Estimates for ideal, clean interfaces

At the estimated r2SCAN+rVV10 level, C11b TaNi2 (001) grown on trirutile-type MgTa2O6 (100) (remark: this method failed a lab check: work of separation) shows a work of separation (WoS) of 1.4 J/m². At the estimated r2SCAN+rVV10 level, face-centered cubic Pd (100) grown on cubic GaP (100) (remark: this method failed a lab check: work of separation) shows a work of separation (WoS) of 3.7 J/m². According to estimated r2SCAN+rVV10, Fd-3m YIr2(100) on Fm-3m LaS(100) has a work of separation (WoS) of 2 J/m². At the estimated r2SCAN+rVV10 level, face-centered cubic Pd (111) grown on monoclinic Ta6S (100) shows a work of separation (WoS) of 4.6 J/m². According to estimated r2SCAN+rVV10, cubic TmMg (100) grown on cubic TiC (100) has a work of separation (WoS) of 2.5 J/m². At the estimated r2SCAN+rVV10 level, B2 NdHg (110) grown on trigonal Ag2F (10-10) shows a work of separation (WoS) of 2.6 J/m². According to estimated r2SCAN+rVV10, tetragonal ZnF2 (100) grown on cubic NaBr (100) has a work of separation (WoS) of 0.4 J/m². At the estimated r2SCAN+rVV10 level, A15 W (111) grown on hexagonal Sm (0001) shows a work of separation (WoS) of 3.8 J/m².